BaSr9C6O6 in C2/m, No. 12 was studied in ML-r²SCAN, where its shear modulus G equals 35.0 GPa.

Within ML-r²SCAN+rVV10, Ru2SnGa in Pmmm, No. 47 is found to have a shear modulus G of 94 GPa.

Within ML-r²SCAN, NiBeB2 in Amm2, No. 38 is found to have a shear modulus G of 112 GPa.

Within ML-r²SCAN+rVV10, Sb5Se2S5 in I4/mmm is found to have a shear modulus G of 17.9 GPa.